Properties predicted by machine learning for known or invented materials.

At the ML-r2SCAN on a learned potential's paths level, barium vacancy migration in Ba2ZrO4 (space group No. 55) (ion charge: 2, path: the easiest) shows an E_m of 0.58 eV.
According to ML-r2SCAN on a learned potential's paths, aluminum interstitial migration in Al8GaSn7 (space group No. 2) (path: the easiest) has an E_m of 0.36 eV.
According to ML-HSE06 on a learned potential's paths, fluorine vacancy migration in Cs2NaLuF6 (space group No. 225) (ion charge: 1, path: the easiest) has an E_m of 0.28 eV.
At the ML-r2SCAN on a learned potential's paths level, cobalt interstitial migration in ErCo2Si2 (space group No. 139) (path: the easiest) shows an E_m of 1.58 eV.
At the ML-r2SCAN on a learned potential's paths level, Ca migration by the interstitial mechanism in Ca3Be2TiSi2As6O20 (space group P-3c1) (charge: 2, path: the easiest) shows an E_m of 0.89 eV.
At the ML-r2SCAN on a learned potential's paths level, ruthenium interstitial migration in Cr4RuPt (space group No. 216) (path: the easiest) shows an E_m of 0.71 eV.
At the ML-r2SCAN on a learned potential's paths level, yttrium vacancy migration in YAlO3 (space group No. 167) (ion charge: 3, path: the easiest) shows an E_m of 3.86 eV.
According to ML-r2SCAN on a learned potential's paths, Y migration by the interstitial mechanism in Y2CdF8 (space group P21/c) (charge: 2, path: the easiest) has an E_m of 2.22 eV.
According to ML-HSE06 on a learned potential's paths, zinc vacancy migration in Sr2ZnReO6 (space group No. 217) (ion charge: 2, path: the easiest) has an E_m of 1.59 eV.
At the ML-HSE06 on a learned potential's paths level, cadmium interstitial migration in CdAs2 (space group No. 14) (path: the easiest) shows an E_m of 0.40 eV.
According to ML-r2SCAN on a learned potential's paths, nitrogen vacancy migration in YN (space group No. 225) (ion charge: -3, path: the easiest) has an E_m of 2.63 eV.
At the ML-r2SCAN on a learned potential's paths level, gadolinium vacancy migration in NaGdO2 (space group No. 166) (ion charge: 2, path: the easiest) shows an E_m of 2.53 eV.
According to ML-r2SCAN on a learned potential's paths, carbon interstitial migration in La48CN2 (space group No. 2) (path: the easiest) has an E_m of 0.84 eV.
At the ML-HSE06 on a learned potential's paths level, cadmium vacancy migration in Cu4CdZnP16 (space group No. 2) (ion charge: 2, path: the easiest) shows an E_m of 1.41 eV.
According to ML-r2SCAN+U on a learned potential's paths, barium vacancy migration in Ba2Ge3O9 (space group No. 4) (ion charge: 2, path: the easiest) has an E_m of 1.21 eV.
At the ML-r2SCAN on a learned potential's paths level, chromium vacancy migration in Cr6C5 (space group No. 151) (path: the easiest) shows an E_m of 3.30 eV.
According to ML-r2SCAN on a learned potential's paths, cobalt vacancy migration in Co3Cu (space group No. 221) (path: the easiest) has an E_m of 0.92 eV.
At the ML-r2SCAN on a learned potential's paths level, strontium vacancy migration in Sr2ScHO3 (space group No. 20) (ion charge: 2, path: the easiest) shows an E_m of 1.52 eV.
At the ML-r2SCAN on a learned potential's paths level, platinum interstitial migration in ScRh4Pt4 (space group No. 137) (path: the easiest) shows an E_m of 0.68 eV.
According to ML-r2SCAN on a learned potential's paths, yttrium interstitial migration in LaY3NpInN7 (space group No. 12) (ion charge: 3, path: the easiest) has an E_m of 1.38 eV.
According to ML-r2SCAN on a learned potential's paths, palladium interstitial migration in L21 Pd2HfIn (path: the easiest) has an E_m of 0.23 eV.
According to ML-r2SCAN on a learned potential's paths, indium interstitial migration in Al2In5Ni6Sn4 (space group No. 131) (path: the easiest) has an E_m of 0.48 eV.
At the ML-r2SCAN on a learned potential's paths level, germanium vacancy migration in Nb2Ge3 (space group No. 63) (path: the easiest) shows an E_m of 0.39 eV.
According to ML-HSE06 on a learned potential's paths, aluminum interstitial migration in InAlP2 (space group No. 115) (ion charge: 3, path: the easiest) has an E_m of 1.63 eV.